| Compound | Symmetry | Method | Reflectance at the local minimum of the reflection spectrum [%] |
|---|---|---|---|
| Zn$_2$AuY$_6$ | No. 71 | ML-r2SCAN meta-GGA | 48.3 |
| Mn$_3$V$_4$ | No. 166 | ML-r2SCAN meta-GGA | 51.5 |
| CdLa$_6$S$_5$ | No. 12 | ML-r2SCAN+rVV10 | 19.0 |
| Nd2ThSi4 | Immm | ML-r2SCAN meta-GGA | 43.1 |
| ScPt5Zn4 | P4/mmm | ML-r2SCAN meta-GGA | 46.2 |
| V7CrInGe3 | Pm-3 | ML-r2SCAN meta-GGA | 51.1 |
| Ru$_3$Sn$_2$InSc$_4$Zr$_8$ | No. 12 | ML-r2SCAN meta-GGA | 48.4 |
| Dy$_{3}$AuC (dysprosium gold carbide) | #221 | ML-r2SCAN meta-GGA | 37.0 |
| Hg$_8$Cu$_3$La$_4$ | No. 115 | ML-r2SCAN+rVV10 | 47.1 |
| Ba6Hf2FeIr9 | Cmmm | ML-r2SCAN meta-GGA | 42.6 |
| Ta2Ni2Ir | P4/mbm | ML-r2SCAN meta-GGA | 47.8 |
| PtIr$_4$Ti$_5$ | No. 123 | ML-r2SCAN meta-GGA | 49.8 |
| La$_3$Ba$_4$ | No. 139 | ML-r2SCAN meta-GGA | 56.1 |
| Ge$_6$In$_2$TeBr | No. 139 | ML-r2SCAN meta-GGA | 42.6 |
| Ba4AuZn3 | Pmm2 | ML-r2SCAN meta-GGA | 37.5 |
| Co$_3$Al$_5$Ti$_6$As | No. 43 | ML-r2SCAN meta-GGA | 50.1 |